Approximate values from a learned model for known or invented materials (not first-principles results)

CaZnAg2Au2 in R-3c, rhombohedral / ML-r²SCAN / absorption cross section per particle volume (C_abs/V) for a small sphere immersed in water, 400 to 700 nm 28.0 μm²/μm³
Ce3GdAl4Rh4 in Pmmn / ML-r²SCAN / absorption cross section per particle volume (C_abs/V) for a small sphere immersed in water, 400 to 700 nm 15.4 μm²/μm³
V2Mn in Cmcm / ML-r²SCAN / absorption cross section per particle volume (C_abs/V) for a small sphere immersed in water, 400 to 700 nm 8.83 μm²/μm³
NbPdGeAl in Pmmm, orthorhombic / ML-r²SCAN / absorption cross section per particle volume (C_abs/V) for a small sphere immersed in water, 400 to 700 nm 13.4 μm²/μm³